Output of a DFT surrogate for possibly hypothetical materials (not simulated directly)

ZrVMo₁₄ intermetallic (Cmmm), Zr vacancy diffusion, path: the easiest by ML-r2SCAN on a learned potential's paths => migration barrier 1.50 eV
Ba₃V₂S₈ (barium vanadium sulfide) (C2/c), S vacancy diffusion, ion charge: -2, path: the easiest by ML-r2SCAN+rVV10 on a learned potential's paths => migration barrier 0.72 eV
BeZn₃CdSe₅ (beryllium zinc cadmium selenide) (Pm), Se vacancy diffusion, ion charge: -2, path: the easiest by ML-r2SCAN on a learned potential's paths => migration barrier 1.32 eV
BeIn4Se7 (C2), Be migration by the interstitial mechanism, charge: 3, path: the easiest by ML-r2SCAN on a learned potential's paths => migration barrier 1.01 eV